Values estimated by a neural network for possibly hypothetical materials (not simulated directly):

ML-DD-RSH-CAM run on LiO8Ta3 (C2/c, monoclinic), W-for-Ta substitution (remark: further charges may be stable) finished: (0/-1) charge transition level above the VBM = 4.77 eV
ML-r2SCAN+rVV10 run on bilayer Hf3Cl2 (remark: this method failed a lab check) finished: interlayer separation energy = 0.361 J m-2